| formula | space group | theory | remark | result |
|---|---|---|---|---|
| Sr2ZnTiS5 | Cmc21 | ML-r²SCAN | - | largest piezoelectric shear constant d 13.6 pC/N |
| MgRhIrGe | F-43m | ML-r²SCAN | - | imaginary dielectric function ε_2 (interband only) at 2 eV 17.3 |
| Mg2HgCdS4 | I-42m | ML-r2SCAN+rVV10 and r2SCAN | - | 66 component of the elastic stiffness tensor in Voigt notation 27.6 GPa |
| rhombohedral erbium oxyfluoride | - | ML-r²SCAN | 4f levels left out | estimated a_V (lowest direct gap) -1.98 eV |
| BaB2Te2O2 | Cccm | ML-r2SCAN+rVV10 shifted to the HSE06 gap | - | optical anisotropy Δn in the long-wavelength limit 0.42 |
| Tl2Zn15Si2AgPd6 | Pmm2 | ML-r²SCAN | - | imaginary dielectric function ε_2 (interband only) at 3 eV 11.9 |
| NaVO(BiO4) | P21/c | ML-r2SCAN+U and HSE06 | - | frequency of the most intense IR-active phonon 745 cm-1 |
| Ca2ScSbO6 | C2/m | ML-r²SCAN | - | specific heat at constant volume at 298 K 0.565 kJ/(kg K) |